ML estimates for materials that may not exist:

amorphous SiO2/HfO2 with an oxide layer of 75% Ba and 25% Yb was studied in ML-r2SCAN (remark: a learned potential made the glass; this method failed a lab check; the HfO2 is largely crystalline), where its threshold-voltage change (ΔVTH) equals -1.164 V.

a stack with a mixed oxide of magnesium (50%) and molybdenum (50%) between amorphous SiO2 and amorphous HfO2 was studied in ML-r2SCAN (remark: a learned potential made the glass; this method failed a lab check; the HfO2 is largely crystalline), where its threshold-voltage change (ΔVTH) equals -0.234 V.

Within ML-r2SCAN, a stack with a mixed oxide of beryllium (75%) and indium (25%) between amorphous SiO2 and amorphous HfO2 (remark: a learned potential made the glass; this method failed a lab check; the HfO2 is largely crystalline) is found to have a threshold-voltage change (ΔVTH) of 0.057 V.

Within ML-r2SCAN, a stack with a mixed oxide of barium (75%) and vanadium (25%) between amorphous SiO2 and amorphous HfO2 (remark: a learned potential made the glass; this method failed a lab check; the HfO2 is largely crystalline) is found to have a threshold-voltage change (ΔVTH) of -1.138 V.

Within ML-r2SCAN, amorphous SiO2/HfO2 with a dipole layer of Nd oxide (3.6×10¹⁴ cations/cm²) (remark: a learned potential made the glass; this method failed a lab check; the HfO2 is largely crystalline) is found to have a threshold-voltage change (ΔVTH) of -0.574 V.

a stack with a mixed oxide of promethium (75%) and tungsten (25%) between amorphous SiO2 and amorphous HfO2 was studied in ML-r2SCAN (remark: a learned potential made the glass; this method failed a lab check; the HfO2 is largely crystalline), where its threshold-voltage change (ΔVTH) equals -0.403 V.

Within ML-r2SCAN, amorphous SiO2/HfO2 with an oxide layer of 75% Ti and 25% Cs (remark: a learned potential made the glass; this method failed a lab check; the HfO2 is largely crystalline) is found to have a threshold-voltage change (ΔVTH) of -0.651 V.

a stack with a mixed oxide of zirconium (75%) and strontium (25%) between amorphous SiO2 and amorphous HfO2 was studied in ML-r2SCAN (remark: a learned potential made the glass; this method failed a lab check; the HfO2 is largely crystalline), where its threshold-voltage change (ΔVTH) equals -0.417 V.

Within ML-r2SCAN, a stack with a mixed oxide of promethium (75%) and indium (25%) between amorphous SiO2 and amorphous HfO2 (remark: a learned potential made the glass; this method failed a lab check; the HfO2 is largely crystalline) is found to have a threshold-voltage change (ΔVTH) of -0.462 V.

a stack with a mixed oxide of rubidium (50%) and yttrium (50%) between amorphous SiO2 and amorphous HfO2 was studied in ML-r2SCAN (remark: a learned potential made the glass; this method failed a lab check; the HfO2 is largely crystalline), where its threshold-voltage change (ΔVTH) equals -1.264 V.

amorphous SiO2/HfO2 with an oxide layer of 75% Sn and 25% Bi was studied in ML-r2SCAN (remark: a learned potential made the glass; this method failed a lab check; the HfO2 is largely crystalline), where its threshold-voltage change (ΔVTH) equals -0.212 V.

the a-SiO2/a-HfO2 interface with Be–Lu oxide interlayer (cation ratio 50:50, total cation dose 10.9×10¹⁴ cm⁻²) was studied in ML-r2SCAN (remark: a learned potential made the glass; this method failed a lab check; the HfO2 is largely crystalline), where its threshold-voltage change (ΔVTH) equals -0.130 V.

a stack with a mixed oxide of actinium (75%) and vanadium (25%) between amorphous SiO2 and amorphous HfO2 was studied in ML-r2SCAN (remark: a learned potential made the glass; this method failed a lab check; the HfO2 is largely crystalline), where its threshold-voltage change (ΔVTH) equals -0.511 V.

a stack with a mixed oxide of tantalum (75%) and zirconium (25%) between amorphous SiO2 and amorphous HfO2 was studied in ML-r2SCAN (remark: a learned potential made the glass; this method failed a lab check; the HfO2 is largely crystalline), where its threshold-voltage change (ΔVTH) equals -0.155 V.

amorphous SiO2/HfO2 with an oxide layer of 50% Ge and 50% Pa was studied in ML-r2SCAN (remark: a learned potential made the glass; this method failed a lab check; the HfO2 is largely crystalline), where its threshold-voltage change (ΔVTH) equals -0.181 V.

Within ML-r2SCAN, a stack with a mixed oxide of silver (50%) and yttrium (50%) between amorphous SiO2 and amorphous HfO2 (remark: a learned potential made the glass; this method failed a lab check; the HfO2 is largely crystalline) is found to have a threshold-voltage change (ΔVTH) of -0.855 V.